- Er3Si5 on c-BN(110): ML-r²SCAN with HSE06 band edges (remark: this method failed a lab check; 4f levels left out) n-type Schottky barrier height 2.63 eV
- Ti3AlC2 in contact with CdZnTe2(110): ML-r²SCAN with HSE06 band edges (remark: this method failed a lab check) n-type Schottky barrier height 0.40 eV
- Ti2In5 on Ge(111): ML-r²SCAN with HSE06 band edges (remark: this method failed a lab check) n-type Schottky barrier height 0.60 eV
- ScCu2Ga in contact with GaN(000-1): ML-r²SCAN with HSE06 band edges (remark: this method failed a lab check) n-type Schottky barrier height 0.53 eV
- Nb3Pt in contact with InAlP2(001): ML-r²SCAN with HSE06 band edges (remark: this method failed a lab check) n-type Schottky barrier height 1.00 eV
- ZrVSi in contact with F-terminated diamond(100): ML-r²SCAN with HSE06 band edges (remark: this method failed a lab check) n-type Schottky barrier height 0.53 eV
- TiAl3 in contact with Ge(110): ML-r²SCAN with HSE06 band edges (remark: this method failed a lab check) n-type Schottky barrier height 0.45 eV
- Pd2Si on GaN(000-1): ML-r²SCAN with HSE06 band edges (remark: this method failed a lab check) n-type Schottky barrier height 1.84 eV
- MgIn in contact with CdTe(110): ML-r²SCAN with HSE06 band edges (remark: this method failed a lab check) n-type Schottky barrier height 0.02 eV
- HfW2 on Si(110): ML-r²SCAN with HSE06 band edges (remark: this method failed a lab check) n-type Schottky barrier height 0.35 eV
- LaPd5 on GaSb(110): ML-r²SCAN with HSE06 band edges (remark: this method failed a lab check) n-type Schottky barrier height 0.41 eV
- VZn3 in contact with diamond(100): ML-r²SCAN with HSE06 band edges (remark: this method failed a lab check) n-type Schottky barrier height 4.18 eV
- ScCu2Ga on BeTe(110): ML-r²SCAN with HSE06 band edges (remark: this method failed a lab check) n-type Schottky barrier height 1.47 eV
- VIr3 in contact with InAlAs2(110): ML-r²SCAN with HSE06 band edges (remark: this method failed a lab check) n-type Schottky barrier height 0.48 eV
- ZrPt3 in contact with GaN(10-10): ML-r²SCAN with HSE06 band edges (remark: this method failed a lab check) n-type Schottky barrier height 1.10 eV
- TiSb in contact with BeTe(001): ML-r²SCAN with HSE06 band edges (remark: this method failed a lab check) n-type Schottky barrier height 1.64 eV
- CaAu5 in contact with InAlP2(001): ML-r²SCAN with HSE06 band edges (remark: this method failed a lab check) n-type Schottky barrier height 1.03 eV
- YCu5 in contact with diamond(100): ML-r²SCAN with HSE06 band edges (remark: this method failed a lab check) n-type Schottky barrier height 4.31 eV
- ZrBi in contact with Ge(110): ML-r²SCAN with HSE06 band edges (remark: this method failed a lab check) n-type Schottky barrier height 0.46 eV
- Ti2Ga in contact with diamond(100): ML-r²SCAN with HSE06 band edges (remark: this method failed a lab check) n-type Schottky barrier height 3.69 eV
- LaPd3 in contact with AlP(110): ML-r²SCAN with HSE06 band edges (remark: this method failed a lab check) n-type Schottky barrier height 0.81 eV
- NiSi2 on Ge(001): ML-r²SCAN with HSE06 band edges (remark: this method failed a lab check) n-type Schottky barrier height 0.57 eV
- Ti3Rh5 on AlGaAs2(001): ML-r²SCAN with HSE06 band edges (remark: this method failed a lab check) n-type Schottky barrier height 0.88 eV
- Sc2Sb in contact with ZnO(0001): ML-r²SCAN with HSE06 band edges (remark: this method failed a lab check) n-type Schottky barrier height -0.45 eV